# A fitted model's guesses for known or invented materials (not simulated directly)

crystal	symmetry	system	method	heat-capacity-weighted relative anharmonic linewidth (% of phonon frequency)
Y4CaGe3O13	P6_3, #173	temperature: 300 K	ML-r2SCAN	4.99
Li3AsO4	P2/c, #13	temperature: 300 K	ML-r2SCAN	2.08
BaNiSe2O8	C2/m, #12	temperature: 300 K	ML-r2SCAN+U	5.17
AlGaLi2Te4	I-4, #82	temperature: 300 K	ML-r2SCAN	1.02
Sr2CaGe3O9	P-1, #2	temperature: 300 K	ML-r2SCAN	3.10
Zn2HgMgSe4	I-42m, #121	temperature: 300 K	ML-r2SCAN+rVV10	2.25
CaHgZn2Se4	I-42m	at 300 K	ML-r2SCAN+rVV10	4.19
BaAl2SiO3Li2	P2_12_12_1, #19	temperature: 300 K	ML-r2SCAN	2.66
CdPtTeO6	P-31c	at 300 K	ML-r2SCAN	0.80
RhNd3O7	Amm2, #38	temperature: 300 K	ML-r2SCAN	3.82
Mn3Cu2O8	P6_3mc, #186	temperature: 300 K	ML-r2SCAN+U	1.15
Ga2SrSe2Te2	R-3m, #166	temperature: 300 K	ML-r2SCAN+rVV10	1.37
HgZn3S4	Pmn21	at 300 K	ML-r2SCAN	1.60
BiScSeSO	P-3m1, #164	temperature: 300 K	ML-r2SCAN	3.97
LaBaIO6	R-3, #148	temperature: 300 K	ML-r2SCAN	2.45
RuKH2Br8	C2/m, #12	temperature: 300 K	ML-r2SCAN+rVV10	6.99